These calculated values have been blurred a little, so none is exact

Formula, System, Functional, Remark, Binding energy for Fermi energy at the conduction band edge (energy cost of separating the pair) [eV]
hexagonal GaN, lithium atom occupying a gallium lattice site adjacent to a carbon atom occupying a nitrogen lattice site, approximate HSE, C_N–Li_Ga can rearrange into a lower defect, -1.72